Estimates for ideal, clean interfaces

Cu$_{3}$Al(100) on CrO$_{2}$(110) by ML-estimated r2SCAN+rVV10 -> work of separation 2.1 J/m²
Mo(110) on ZnSiAs$_{2}$(101) by ML-estimated r2SCAN+rVV10 (remark: this method failed a lab check: work of separation) -> work of separation 2.3 J/m²